{"compound": "Zn3In2Se6", "space_group": "#146", "system": "lithium atom occupying a zinc lattice site (LiZn)", "method": "ML-r2SCAN+rVV10 with HSE06 band edges", "remark": "further charges may be stable", "transition level above valence band (0/-1) [eV]": 0.47}
{"compound": "rubidium zinc fluoride", "space_group": "#194", "system": "vacancy on the fluorine sublattice (VF)", "method": "ML-r2SCAN with HSE06 band edges", "remark": "further charges may be stable", "transition level above valence band (0/-1) [eV]": 5.79}
{"compound": "ordered InAs0.875P0.125", "space_group": "#216", "system": "magnesium atom occupying an indium lattice site (MgIn)", "method": "ML-r2SCAN+rVV10 with HSE06 band edges", "remark": "further charges may be stable", "transition level above valence band (0/-1) [eV]": 0.03}
{"compound": "praseodymium indate perovskite", "system": "nitrogen atom occupying an oxygen lattice site (NO)", "method": "ML-HSE06", "remark": "further charges may be stable; 4f levels left out", "transition level above valence band (0/-1) [eV]": 1.94}
{"compound": "ordered ZnTe0.25Se0.75", "space_group": "#160", "system": "sodium atom occupying a zinc lattice site (NaZn)", "method": "ML-r2SCAN+rVV10 with HSE06 band edges", "remark": "further charges may be stable", "transition level above valence band (0/-1) [eV]": 0.07}
{"compound": "SrCa26F54", "space_group": "Fm-3m", "system": "Ca vacancy", "method": "ML-r2SCAN with HSE06 band edges", "remark": "further charges may be stable", "transition level above valence band (0/-1) [eV]": 1.88}
{"compound": "ordered Hf0.25Ti0.75O2", "space_group": "#221", "system": "cobalt atom occupying a titanium lattice site (CoTi)", "method": "ML-HSE06", "remark": "further charges may be stable", "transition level above valence band (0/-1) [eV]": 0.95}
{"compound": "CaZrO3", "space_group": "Pnma", "system": "Ga on O's site", "method": "ML-HSE06", "remark": "further charges may be stable", "transition level above valence band (0/-1) [eV]": 4.17}